Machine-learning estimates (not simulated directly)

Formula, Space group, Case, Functional, Work function [eV]
(105)-oriented AlNb4 surface, "Imma, No. 74", -, ML-r2SCAN meta-GGA, 4.37
(101)-oriented La8Sb5Si surface, "I-4, No. 82", -, ML-DFT (PBEsol), 3.01
PdAuZn6, P4/mmm, (102) surface, ML-r2SCAN meta-GGA, 4.55
(201)-oriented Ag4Al2S9Sb9Ti12 surface, "Cmmm, No. 65", -, ML-r2SCAN meta-GGA, 4.34
Pa2Se3, Pnma, (101) surface, ML-r2SCAN meta-GGA, 3.98
(102)-oriented Hg7N6Ti10 surface, "P2/m, No. 10", -, ML-r2SCAN meta-GGA, 3.88
HfTi2AuC, P4/mmm, (001) surface, ML-DFT (PBEsol), 3.58
(10-13)-oriented CoNiSn surface, "P63/mmc, No. 194", -, ML-r2SCAN meta-GGA, 4.45
(30-31)-oriented CsPd2Pt3 surface, "P6/mmm, No. 191", -, ML-r2SCAN+rVV10, 3.85
(160)-oriented GaTcTi surface, "Aem2, No. 39", -, ML-r2SCAN meta-GGA, 4.36
(10-1)-oriented AlAs2Se6 surface, "C2/c, No. 15", -, ML-r2SCAN+rVV10, 5.50
(203)-oriented CaFSr surface, "P4/nmm, No. 129", -, ML-r2SCAN meta-GGA, 2.60